Machine-learning estimates, not calculations

At the ML-estimated HSE06 level, a defect pair of a platinum substitutional and a germanium substitutional in silicon-I (remark: shallow levels aren't counted) shows a double donor level (2+/+) above E_v of 0.01 eV.
According to surrogate HSE06, a defect pair of germanium incorporated on the boron sublattice and carbon incorporated on the boron sublattice in h-boron nitride (remark: shallow levels aren't counted) has a double acceptor level (-/2-) above E_v of 5.38 eV.